These calculated values have been blurred a little, so none is exact

monoclinic hafnia (space group P2_1/c), Ca–W defect pair (CaHf–WHf) / approximate hybrid DFT (HSE06) / binding energy E_b for (Ca(Hf)-W(Hf)) (q = 0) formed from Ca(Hf) (q = -2) + W(Hf) (q = +2) (positive if bound) 1.32 eV
SiC (space group P63mc), B migration by the vacancy mechanism, 4H, on C's site, paired with a vacancy of C, charge +1 / approximate DFT (r2SCAN) / migration energy in the (0 0 1) plane 5.73 eV
theta-Al2O3 (space group C2/m), Hf on Al's site next to Si on Al's site / approximate hybrid DFT (HSE06) / trap level E_t − E_v (-1/0) 6.53 eV